These calculated values have been blurred a little, so none is exact

When the La–C complex (LaAl–CO) in alpha-alumina is calculated with approximate HSE, the binding energy E_b (> 0 is attractive) for Fermi level in the middle of the gap is 0.14 eV.